Machine-learning estimates, not calculations

* cubic LaP(100) covered by tetragonal Ta2Ni(110): estimated r2SCAN+rVV10 (remark: this method failed a lab check: work of separation) work of separation W_sep 2.91 J/m²